Estimates, from a fitted model

For each compound: ML-estimated Debye temperature [K]; ML-estimated atomic volume Ω [Å³ per atom]; ML-estimated bulk modulus [GPa]; ML-estimated heat conductivity [W/(m K)]
NiSb2S4, 219 21.6 34 1.51
IN (Pnma), 119 28.2 10 2.46
GePdPb, 180 20.0 90 18.1
CrRhS3 (Cmmm), 372 16.09 90 4.43
Fe2MgAs2, 285 15.65 72 3.18
PdTlSe, 156 22.4 53 2.52
MgRb4H6, 228 22.1 13 1.77
Cr4GdSi8, 633 13.73 150 6.5